crystal; symmetry; system; method; remark; result
SrPtPd3 intermetallic; Cmmm; -; ML-r2SCAN+rVV10; -; heat of formation -0.47 eV/atom
Ni2Ca4Te3O15; C2/c; -; ML-r2SCAN meta-GGA; -; heat of formation -1.98 eV/atom
Ti3Pd5 on Si(001); -; -; ML-r2SCAN meta-GGA; -; interface energy per unit area -0.01 J/m2
KCrSnTe4; Pm; (010) surface; ML-r2SCAN meta-GGA; -; E_surf 0.29 J/m2
indium scandium oxide (InScO3); R3m; -; ML-r2SCAN meta-GGA; -; static dielectric constant κ 13.4
SnPdRu2O8; P63/m; -; ML-r2SCAN meta-GGA; without LO-TO splitting; highest Γ-point phonon frequency 758 1/cm
orthorhombic CsCuO (110)/cubic FeSi (100) heterojunction; -; -; ML-r2SCAN+rVV10 with HSE06 band edges; -; valence band offset of CsCuO with respect to FeSi 0.13 eV
GeMoS4; P-6m2; sulfur-site vacancy; ML-HSE06 hybrid DFT; further charges may be stable; (0/−1) thermodynamic transition level above the valence band edge 0.83 eV
VSiNiBi; P21/m; -; ML-r2SCAN meta-GGA; -; plasma energy ħω_p (r2SCAN) 3.09 eV
zinc phosphide (ZnP2); P21/c; sodium at an interstitial site; an ML model of the study of a defect (r2SCAN, against HSE06's band edges); further charges may be stable; defect formation enthalpy at mid-gap EF under the growth conditions most favourable to the defect 1.04 eV
(210) Zn2GeO4 surface; Pnma; -; ML-r2SCAN+rVV10; -; E_vac − E_VBM 7.43 eV
Hf3Zr3ZnBi2 intermetallic; I4mm; -; ML-r2SCAN+rVV10; -; predicted energy gap 0.00 eV
CaC2; I4/mmm; (001) surface, from the bulk band edges; ML-r2SCAN meta-GGA; -; E_vac − E_VBM 6.16 eV
Zr-Sc-Te-Ge-O glass (cation ratio Zr:Sc:Te:Ge = 63:23:9:5); -; -; ML-r2SCAN+rVV10; a learned potential made the glass; formation energy relative to the pure elements -3.36 eV/atom
amorphous Si59Ti41 oxide; -; -; ML-HSE06 hybrid DFT; a learned potential made the glass; predicted band gap Eg including band-tail states 4.60 eV
amorphous Lu35Si25Ge21B19 oxide; -; -; ML-r2SCAN+rVV10; a learned potential made the glass; ρ 5.18 g cm⁻³
Cu (001) in contact with YF3 (010); -; -; ML-r2SCAN+rVV10; this method failed a lab check; ideal work of separation 0.42 J/m2
Ce2Rh5Cu5 intermetallic; Pmmm; (101) face; ML-r2SCAN meta-GGA; -; electron work function 3.93 eV
sodium gallium technetium hydride (Na4Ga2TcH17); R32; -; ML-r2SCAN meta-GGA; -; me* 2.63 m_0
tetragonal BaTe2 (101)/rhombohedral NaHoS2 (10-14) heterojunction; -; -; ML-r2SCAN+rVV10 with HSE06 band edges; 4f levels left out; valence band offset of BaTe2 with respect to NaHoS2 1.56 eV
B-Te-O glass (cation ratio B:Te = 58:42); -; -; ML-r2SCAN+rVV10; a learned potential made the glass; Young modulus 44.3 GPa
aluminum bismuth arsenide (Al4Bi3As); I-42m; (102) face; ML-r2SCAN+rVV10; -; E_vac − E_VBM 4.85 eV
Rh (001) in contact with LaGaO3 (010); -; -; ML-r2SCAN+rVV10; this method failed a lab check; ideal work of separation 2.41 J/m2
Cd4Te3Se; Pmm2; carriers: both; ML-HSE06 with spin-orbit coupling where it matters, averaged at 300 K, over all directions; -; HSE06 mean hole effective mass mh* 0.46 m_0